formula; space group; system; theory; result
BaCeB12; P4/mmm; -; ML-DFT (r2SCAN); L* 63.6
SrMgAu; Pnma, #62; -; ML-DFT (r2SCAN); volume per atom 26.2 Å³/atom
Na₂Zn₃AcF₁₂; R3̄m, #166; -; ML-DFT (r2SCAN); max. plasma freq. 1.45 eV
Y₆VGe₆RuO₂₆; Fd3̄m, #227; at 300 kelvin; ML-DFT (r2SCAN); anharmonic linewidth/frequency (heat-capacity-weighted, %) 2.71
Mn2LaGa3S8; Cc; -; ML-r²SCAN+rVV10 shifted to the HSE06 gap; refractive index at a wavelength of 589 nm 2.50
Ta₂CuZn; Fm3̄m, #225; -; ML-DFT (r2SCAN); −ε_1/ε_2 at 633 nm 0.14
Cd2SiO4; Pnma; -; ML-r²SCAN+U; average phonon frequency 386 cm-1
BiI₃(0001) (R3̄) on top of CuBSe₂(110) (I4̄2d); -; -; ML-r²SCAN+rVV10; potential step due to the interface dipole -0.05 eV